# Learned estimates of DFT results for materials that may not exist (not simulated directly)

[ML-r²SCAN] hexagonal PPd₂₆Pt₄Rh₃ (space group P-6m2, No. 187): states at Fermi level = 1.29 per eV per atom
[ML-r2SCAN shifted to the HSE06 gap] monoclinic Cs₃Y(VO₄)₂ (space group P2₁, No. 4): Abbe number = 31.6
[ML-r2SCAN+rVV10] monoclinic Mg₂Bi₂O₂S₃ (space group C2/m, No. 12), at 300 K: median lifetime (heat carriers) = 5.0 ps
[ML-r2SCAN+rVV10] C4H3CsN2O4 (space group C2/c): minimum lattice thermal conductivity = 0.634 W/(m K)